Surrogate-model predictions

- lanthanum aluminate (LaAlO₃) (space group #167), diffusion of interstitial S, rhombohedral, q = 0: surrogate HSE06 migration barrier 1.32 eV